A fitted model's guesses for known or invented materials (not simulated directly):

ML-r2SCAN+rVV10 run on Zr2In2W2O11 (space group Pmm2, No. 25) finished: predicted bandgap = 0.80 eV
ML-r2SCAN+U run on C8H4F4N2O (space group P-1, No. 2), at 300 kelvin finished: lattice contribution to thermal conductivity in the isotopically pure limit = 1.70 W/mK
ML-r2SCAN+rVV10 run on YLuBIO4 (space group P2_1/c, No. 14), V_O^0 center, oxygen-rich environment finished: defect formation enthalpy ΔH_f = 6.63 eV
ML-r2SCAN+rVV10 run on C16H16BrN3O4 (space group P-1, No. 2) finished: effective mass of electrons = 8.8 m0
ML-r2SCAN+rVV10 run on Si0.82Ta0.14Al0.04O0.94N0.74 glass (remark: a learned potential made the glass) finished: formation energy relative to the pure elements = -2.05 eV atom⁻¹
ML-HSE06 hybrid DFT run on Sb3PO6 (space group P213) finished: predicted bandgap = 4.55 eV
ML-r2SCAN with HSE06 band edges run on LaH2 on c-BN(001) (remark: this method failed a lab check) finished: Schottky barrier to the conduction band = 3.20 eV
ML-DFT (PBEsol) run on (10-10) Ti4BC3 surface (space group P6_3/mmc, No. 194) finished: WF = 4.01 eV